Calculated results with some random noise added

| formula | symmetry | case | functional | remark | result |
|---|---|---|---|---|---|
| AlAs | F-43m | P migration by the vacancy mechanism, zinc-blende, on As's site, paired with a vacancy of As, charge -1 | approximate r2SCAN | - | migration barrier (in all three dimensions) 3.05 eV |
| gallium arsenide (GaAs) | - | B_Ga-H_i pair | approximate HSE06 | - | transition level above valence band (0/-1) 0.94 eV |
| GeO2 | P3121 | Br migration by the interstitial mechanism, α-quartz, charge +1 | approximate r2SCAN | - | migration barrier (along [0 0 1]) 1.57 eV |
| 4H-silicon carbide | - | Ti_Si-F_i pair | approximate HSE06 | - | binding energy (positive if they attract) (Ti_Si(0) + F_i(-1) → Ti_Si–F_i(-1)) 0.34 eV |
| C | Fd-3m | Al on C's site next to Sn on C's site | approximate HSE06 | - | binding energy (positive if they attract) (between neutral defects) 0.64 eV |
| lanthanum oxide (La2O3) | P-3m1, trigonal | interstitial N (N_i) diffusion, hexagonal, charge state +3 | approximate r2SCAN | - | migration barrier (within the (0 0 1) plane) 0.76 eV |
| germanium (Ge) | - | Bi_Ge-S_Ge pair | approximate HSE06 | - | binding energy (positive if they attract) (Fermi level at the conduction band's bottom) 1.84 eV |
| disilicon dinitride oxide (Si2N2O) | Cmc21, orthorhombic | F_O-N_O pair | approximate HSE06 | F_O–N_O(-2) has rearranged away from the named sites | binding energy (positive if they attract) (F_O(-1) + N_O(-1) → F_O–N_O(-2)) -0.72 eV |